Compound & Space group & Case & Method & Remark & Result \\
\hline
AgF$_6$PtRb(0001) surface & P312, trigonal & - & ML-r2SCAN & - & surface energy 0.21 J/m2 \\
Ge$_3$Li$_{12}$Ni$_3$O$_{20}$Y$_2$ & Ia$\bar{3}$d, cubic & - & ML-r2SCAN & - & hole mass 5.0 m_e \\
AgGaS$_5$Zn$_3$ & P1, triclinic & sulfur-site phosphorus & ML-r2SCAN with HSE06 band edges & further charges may be stable & transition level above valence band (0/-1) 0.82 eV \\
NiScSi$_2$ & Cmcm, orthorhombic & neutral missing nickel atom, Ni-rich & ML-r2SCAN & - & defect formation energy 1.85 eV \\
Cu₅GaGe₅BO₁₈ & No. 1 & - & ML-HSE06 & - & electronic permittivity 3.18 \\
(Ac,Sr)O$_x$-inserted amorphous SiO$_2$/HfO$_2$ (inserted cations: 50% Ac, 50% Sr) & - & - & ML-r2SCAN & a learned potential made the glass; this method failed a lab check; the HfO2 is largely crystalline & threshold shift -0.920 V \\
orthorhombic GeS (001)/tetragonal InGaAs$_2$ (001) [zincblende (100)] & - & - & ML-r2SCAN+rVV10 with HSE06 band edges & - & valence offset (film less substrate) -0.48 eV \\
hexagonal Nb$_5$N$_6$ (0001)/tetragonal MgGeP$_2$ (110) & - & - & ML-r2SCAN+rVV10 with HSE06 band edges & this method failed a lab check & electron barrier 0.95 eV \\
AsCoLi$_2$Na$_2$O$_6$ & C2, monoclinic & - & ML-HSE06 & - & estimated band gap 4.37 eV \\
BaO$_6$TiY$_2$ & Pc, monoclinic & - & ML-r2SCAN & - & bulk modulus 142 GPa \\
As$_5$Cd$_2$Mg$_5$PSi & P$\bar{1}$, triclinic & missing phosphorus atom & ML-DD-RSH-CAM & further charges may be stable & transition level above valence band (+1/0) 1.18 eV \\
monolayer Sb2Te3 on NiSi2(111) & - & - & ML-r2SCAN+rVV10 & - & unrelaxed work of separation 0.59 J/m² \\
SrTi2Hg3O8 & P1 & - & ML-r2SCANh & - & static permittivity 16.8 \\
amorphous yttrium gallium oxide (Y$_{0.57}$Ga$_{0.43}$O$_{1.5}$) & - & - & ML-r2SCAN+rVV10 & a learned potential made the glass & Young's modulus 109 GPa \\
Hf$_2$N$_5$Ti$_4$(40$\bar{3}$) surface & C2/m, monoclinic & - & ML-PBEsol & - & work function 2.88 eV \\
Sn & R$\bar{3}$m, rhombohedral & dilute solid solution of manganese & ML-r2SCAN+rVV10 & - & heat of solution from its element 1.02 eV \\
orthorhombic BaTiO$_3$ (100) with an orthorhombic ZrPtGe (100) overlayer, coincidence cell 3 & - & - & ML-r2SCAN+rVV10 & this method failed a lab check & work of separation 3.08 J/m² \\
CsGaSTe(001) surface & C2/c, monoclinic & - & ML-r2SCAN & - & ionization energy 4.76 eV \\
amorphous TiBO$_x$ (Ti:B = 57:43) & - & - & ML-r2SCAN & a learned potential made the glass & static dielectric constant 14.8 \\
GaInMgSeTe$_3$ & P1, triclinic & - & ML-r2SCAN and r2SCAN+rVV10 & - & static permittivity 10.0 \\
monoclinic Ca$_3$WO$_6$ (010)/cubic RbI (110) & - & - & ML-r2SCAN+rVV10 with HSE06 band edges & - & valence offset (film less substrate) -0.54 eV \\
crystalline AlOs on amorphous Al2O3 & - & - & ML-r2SCAN & a learned potential made the glass; this method failed a lab check & effective work function 4.35 eV \\
amorphous Ga–Se (26 at.% Ga and 74 at.% Se) & - & - & ML-r2SCAN with HSE06's shift & a learned potential made the glass; this method failed a lab check & estimated Tauc gap 1.38 eV \\
Rh$_2$Ru$_3$Ti$_3$(10$\bar{1}$0) surface & P6$_3$/mcm, hexagonal & - & ML-r2SCAN & - & work function 4.35 eV \\